Approximate values from a learned model for known or invented materials (not first-principles results).

compound & space group & method & static k value \\
\hline
Mn3Fe4(PO4)6 & P-1 & ML-r²SCAN+U and HSE06 & 10.5 \\
dysprosium orthoniobate & Pban & ML-HSEsol & 18.5 \\
CoSnW2O8 & Immm & ML-r²SCAN+U, with HSE06's ε∞ & 36.5 \\
Ce3ThAg4As4O4 & Pm & ML-DFT (r2SCAN) & 43.3 \\
Cu7PS6 & P-1 & ML-hybrid DFT (HSE06) & 11.1 \\
FrNb3Se8 & P21/c & ML-DFT (r2SCAN) & 14.5 \\
Sr2SiPt6O14 & P1 & ML-r²SCAN+U+rVV10, with HSE06's ε∞ & 13.2 \\
YTa2FeTe3O15 & P-1 & ML-DFT (r2SCAN) & 26.4 \\
Ti2Nb3P7O28 & Cmcm & ML-PBEsol+U & 10.4 \\
C7H7NO6Sr & P-1 & ML-r²SCANh & 5.02 \\
In3Ga14SnGeAs17 & Pmc21 & ML-r²SCAN+rVV10 & 14.6 \\
TmAlTiO5 & Pbam & ML-DFT (r2SCAN) & 17.8 \\
HgInSeI & P21/c & ML-r²SCAN+rVV10 & 14.5 \\
La6Sn3TeRuS13 & P1 & ML-r²SCAN+rVV10 & 23.4 \\
Rb4CaZnCd2F12 & P212121 & ML-DFT (r2SCAN) & 8.4 \\
As2SeTe2 & P21/c & ML-r²SCAN and r²SCAN+rVV10 & 16.6 \\